## Fm-3m HfN (100)/I222 Ag2BaSnSe4 (001)
ML-r²SCAN+rVV10 with HSE06 band edges results
remark: this method failed a lab check
electron barrier: 0.40 eV

## Pm-3m PrHg(110) on Cmc21 HfGeTe4(010)
ML-r²SCAN+rVV10 with HSE06 band edges results
remark: this method failed a lab check; 4f levels left out
electron barrier: 0.19 eV

## Im-3m Mo (110)/Fm-3m RbF (100)
ML-r²SCAN+rVV10 with HSE06 band edges results
remark: this method failed a lab check
electron barrier: 2.05 eV

## P4/mmm TiAl (110)/I4/m CsAgO (110)
ML-r²SCAN+rVV10 with HSE06 band edges results
remark: this method failed a lab check
electron barrier: 0.44 eV

## P63/mmc Nb2GaC(0001) on P-1 HfZrO4(101) [baddeleyite (-101)]
ML-r²SCAN+rVV10 with HSE06 band edges results
remark: this method failed a lab check
electron barrier: 1.08 eV

## Fm-3m Ag (100)/P6_3/m PrBr3 (10-11)
ML-r²SCAN+rVV10 with HSE06 band edges results
remark: this method failed a lab check; 4f levels left out
electron barrier: 0.92 eV

## Fm-3m Pt (111)/P6_3/mmc GaS (0001)
ML-r²SCAN+rVV10 with HSE06 band edges results
remark: this method failed a lab check
electron barrier: 0.95 eV

## Fm-3m Cu (110)/Pnma GdGaO3 (110)
ML-r²SCAN+rVV10 with HSE06 band edges results
remark: this method failed a lab check; 4f levels left out
electron barrier: 2.42 eV

## P4/mmm NbRu (110)/P4/nmm LaCuOSe (101)
ML-r²SCAN+rVV10 with HSE06 band edges results
remark: this method failed a lab check
electron barrier: 1.25 eV

## Im-3m K (111)/Fm-3m CeO2 (111)
ML-r²SCAN+rVV10 with HSE06 band edges results
remark: this method failed a lab check
electron barrier: 0.79 eV

## Fm-3m Cu(111) on R-3c Ga2O3(01-12)
ML-r²SCAN+rVV10 with HSE06 band edges results
remark: this method failed a lab check
electron barrier: 1.24 eV

## Im-3m Mo (110)/Aem2 Bi2TeO5 (100)
ML-r²SCAN+rVV10 with HSE06 band edges results
remark: this method failed a lab check
electron barrier: 1.15 eV

## P21/m MoTe2(001) on P4/nmm LaOF(101)
ML-r²SCAN+rVV10 with HSE06 band edges results
remark: this method failed a lab check
electron barrier: 4.43 eV

## I4/mmm TiAl3(101) on I41/amd ThSiO4(100)
ML-r²SCAN+rVV10 with HSE06 band edges results
remark: this method failed a lab check
electron barrier: 1.90 eV

## Fm-3m Pt (111)/P-3m1 MgBr2 (0001)
ML-r²SCAN+rVV10 with HSE06 band edges results
remark: this method failed a lab check
electron barrier: 2.55 eV

## Immm V3B4(001) on Fm-3m BaO(100)
ML-r²SCAN+rVV10 with HSE06 band edges results
remark: this method failed a lab check
electron barrier: -0.07 eV

## Fm-3m YSe(100) on P63mc AlN(0001)A, fit 3
ML-r²SCAN+rVV10 with HSE06 band edges results
remark: this method failed a lab check
electron barrier: 2.07 eV

## P6/mmm ScB2 (10-11)/P-3m1 CaZn2P2 (0001)
ML-r²SCAN+rVV10 with HSE06 band edges results
remark: this method failed a lab check
electron barrier: 0.68 eV

## Fm-3m Ir(100) on P63mc InN(11-20), fit 4
ML-r²SCAN+rVV10 with HSE06 band edges results
remark: this method failed a lab check
electron barrier: -0.66 eV

## P4/mmm NbIr (110)/I-42m Zr3GeO8 (001)
ML-r²SCAN+rVV10 with HSE06 band edges results
remark: this method failed a lab check
electron barrier: 1.47 eV

## Fm-3m Ni (100)/R3m GeTe (11-20)
ML-r²SCAN+rVV10 with HSE06 band edges results
remark: this method failed a lab check
electron barrier: 0.47 eV

## Pm-3m LaB6 (111)/Fm-3m SrTe (100)
ML-r²SCAN+rVV10 with HSE06 band edges results
remark: this method failed a lab check
electron barrier: 0.94 eV

## Pm-3m RuAl(111) on I4/mmm Ca4Bi2O(001)
ML-r²SCAN+rVV10 with HSE06 band edges results
remark: this method failed a lab check
electron barrier: 0.60 eV

## Fd-3m SrPd2 (100)/Fm-3m BaF2 (111)
ML-r²SCAN+rVV10 with HSE06 band edges results
remark: this method failed a lab check
electron barrier: 2.04 eV

## P6_3/mmc Zn (0001)/Fm-3m PrN (100)
ML-r²SCAN+rVV10 with HSE06 band edges results
remark: this method failed a lab check; 4f levels left out
electron barrier: -0.44 eV

## I4/mmm MoSi2 (110)/R-3 NaBiO3 (0001)
ML-r²SCAN+rVV10 with HSE06 band edges results
remark: this method failed a lab check
electron barrier: -0.62 eV

## Pm-3m HoTl(100) on I222 Ag2BaSnSe4(010)
ML-r²SCAN+rVV10 with HSE06 band edges results
remark: this method failed a lab check; 4f levels left out
electron barrier: 0.47 eV

## Im-3m Fe (110)/R-3 Zn2SiO4 (11-20)
ML-r²SCAN+rVV10 with HSE06 band edges results
remark: this method failed a lab check
electron barrier: 1.60 eV

## I4/m Ta4N5 (001)/F-43m GaP (110)
ML-r²SCAN+rVV10 with HSE06 band edges results
remark: this method failed a lab check
electron barrier: 1.38 eV

## Fm-3m Pd (100)/Ia-3 Lu2O3 (110), fit 3
ML-r²SCAN+rVV10 with HSE06 band edges results
remark: this method failed a lab check
electron barrier: 2.94 eV

## Pnnm CrB4(001) on R-3m KDyS2(10-14)
ML-r²SCAN+rVV10 with HSE06 band edges results
remark: this method failed a lab check; 4f levels left out
electron barrier: 1.08 eV

## Fm-3m Ag (111)/Cmce Ba5Sb4 (201)
ML-r²SCAN+rVV10 with HSE06 band edges results
remark: this method failed a lab check
electron barrier: 0.21 eV